Neural-network predictions (not calculations).

When an amorphous SiO₂–HfO₂ dielectric stack whose germanium oxide interlayer contains 3.6×10¹⁴ cations per square centimetre is calculated with ML-r2SCAN (remark: a learned potential made the glass; this method failed a lab check; the HfO2 is largely crystalline), the ΔVth is -0.060 V.